Estimates, from a fitted model

For each compound: ML-estimated dielectric constant; ML-estimated volume per atom [Å³]
CsYNb2O7, 56 15.15
Ba5Ta7Te4SbO33, 33.4 15.14
CuCd2Ge2O7 (P-42_1m), 9.6 12.92
Sr5Ta1.18Nb2.82O15, 38.4 13.33
TePdO3, 9.4 15.24
Tl3Ga3As2S9, 17.9 25.2
HoRuN3, 21.1 11.12
Y0.27Al0.73N, 14.0 11.80
Nd0.6La1.4Mo3O12, 11.3 15.08
Ca1.85Sr0.15PdO4 (I4/mmm), 12.9 12.46
PbTi0.14Sn0.86O3, 96 13.87
Y3BrO4, 11.5 16.80
Sr3LaSb3O12 (R-3m), 15.0 13.93
K0.1Li2.9SbB0.059O4.089, 10.3 9.87
MnGa2NiO6, 16.3 9.67
KPPbSe4, 18.8 29.1
TlCoF3, 11.1 14.18
DyTiAsO6, 17.1 12.01
CaW2O7, 9.2 14.77
Nb0.04Ru0.96S1.96 (Pa-3), 17.1 14.72
NaIr(WO4)2 (C2/m), 13.9 12.16
Cd2CuAs2O8, 8.6 13.15
Ba3CaNb2Te9 (P-3m1), 24.0 34.3
Sr2CaSi2O7, 9.5 14.13